# Values estimated by a neural network for materials that may not exist (not first-principles results)

ML-DD-RSH-CAM gives Li on Zn's site in ZnGa2SiAs4 (I-42m) (remark: further charges may be stable) a charge-state transition level (1−/0) referenced to the VBM of 0.00 eV.
ML-HSE06 predicts that Sc on Y's site in KNa2YSi6O15 (Imma) (remark: further charges may be stable) has a charge-state transition level (1−/0) referenced to the VBM of 6.41 eV.
ML-r2SCAN gives a tungsten monovacancy in tungsten disulfide (P6$_3$/mmc, #194) (remark: further charges may be stable) a charge-state transition level (1−/0) referenced to the VBM of 0.36 eV.
ML-HSE06 gives an aluminum substitutional on silicon in Ca$_2$Si$_3$O$_8$ (C2/m, #12) (remark: further charges may be stable) a charge-state transition level (1−/0) referenced to the VBM of 0.77 eV.
ML-r2SCAN with HSE06 band edges gives a phosphorus monovacancy in Al$_3$InP$_4$ (P$\bar{4}$3m, #215) (remark: further charges may be stable) a charge-state transition level (1−/0) referenced to the VBM of 1.72 eV.
ML-r2SCAN with HSE06 band edges gives an oxygen monovacancy in calcium diselenite (Pbca, #61) (remark: further charges may be stable) a charge-state transition level (1−/0) referenced to the VBM of 3.76 eV.
ML-r2SCAN+rVV10 with HSE06 band edges gives a cobalt substitutional on antimony in indium antimonide (P6$_3$mc, #186) (remark: further charges may be stable) a charge-state transition level (1−/0) referenced to the VBM of 0.08 eV.
ML-HSE06 gives Hf on La's site in BaLa2PtO5 (P4/mbm) (remark: further charges may be stable) a charge-state transition level (1−/0) referenced to the VBM of 2.94 eV.